compound; space group; case; method; remark; E(1+/0) - E_VBM [eV]
SrAgP; P63/mmc, no. 194; substitutional Se impurity at the P site (Se_P); ML-DFT-HSE06; further charges may be stable; 0.91
RhSnS; P21/c, no. 14; substitutional F impurity at the S site (F_S); ML-r2SCAN with HSE06 band edges; further charges may be stable; 0.29
Zn4Te3S; Pmm2; S on Zn's site; ML-DD-RSH-CAM; further charges may be stable; 0.25
Au3ScO6; P-1, no. 2; substitutional F impurity at the O site (F_O); ML-r2SCAN with HSE06 band edges; further charges may be stable; 1.38
MgB9N; R-3m, no. 166; substitutional C impurity at the N site (C_N); ML-DFT-HSE06; further charges may be stable; 0.25
Rb2HgSiSe4; Pmn21, no. 31; substitutional Cr impurity at the Rb site (Cr_Rb); ML-DD-RSH-CAM; further charges may be stable; 1.49
Ti2Pd2InSb; I-42d, no. 122; vacancy on the In sublattice (V_In); ML-DFT-HSE06; further charges may be stable; 0.36
SiC; P63mc, no. 186; substitutional Al impurity at the Si site (Al_Si); ML-DD-RSH-CAM; further charges may be stable; 0.06
LiInRu3O8; P3m1, no. 156; vacancy on the O sublattice (V_O); ML-DD-RSH-CAM; further charges may be stable; 1.31
Ho(TeO3)Cl; Immm, no. 71; substitutional N impurity at the O site (N_O); ML-r2SCAN with HSE06 band edges; "further charges may be stable; 4f levels left out"; 1.54
MgAlOAs; Pmc21, no. 26; vacancy on the As sublattice (V_As); ML-DFT-HSE06; further charges may be stable; 1.63
YVO4; I41/a; N on O's site; ML-r2SCAN with HSE06 band edges; further charges may be stable; 1.90
Y5GaS9; P-1; S vacancy; ML-DD-RSH-CAM; further charges may be stable; 3.07
CSe2; I-42d; Se on C's site; ML-r2SCAN with HSE06 band edges; further charges may be stable; 0.50
ZnSiP2; I-42d, no. 122; P interstitial (P_i); ML-r2SCAN with HSE06 band edges; further charges may be stable; 1.01
Y2SnS5; Pbam; interstitial H; ML-DD-RSH-CAM; further charges may be stable; 0.88
KLiTiS3; Pnma, no. 62; Li on the Ti site (Li_Ti); ML-r2SCAN with HSE06 band edges; further charges may be stable; 0.68
AgCuHgSiS4; I-4, no. 82; substitutional Bi impurity at the Si site (Bi_Si); ML-DFT-HSE06; further charges may be stable; 1.00
Zn7P10; Fdd2, no. 43; substitutional Te impurity at the P site (Te_P); ML-DFT-HSE06; further charges may be stable; 1.99
C6H5O2N; P-1, no. 2; vacancy on the C sublattice (V_C); ML-DD-RSH-CAM; further charges may be stable; 0.89
Li4Al4TeSeS6; C2, no. 5; Se on the Al site (Se_Al); ML-DFT-HSE06; further charges may be stable; 1.40
ordered Hg0.25Cd0.75S; P-43m, no. 215; substitutional Ho impurity at the Cd site (Ho_Cd); ML-r2SCAN+rVV10 with HSE06 band edges; "further charges may be stable; 4f levels left out"; 1.64
SiGe7Se2S14; Cc, no. 9; H interstitial (H_i); ML-r2SCAN with HSE06 band edges; further charges may be stable; 1.80
hexagonal perovskite Ba3MgSb2O9; -; substitutional Si impurity at the Sb site (Si_Sb); ML-DFT-HSE06; further charges may be stable; 1.10